Machine-learning estimates, not calculations

1. film of HoRh (110) (Pm3̄m) on Mg (101̄1) (P6₃/mmc): ML-estimated r²SCAN+rVV10 work of separation 1.95 J/m²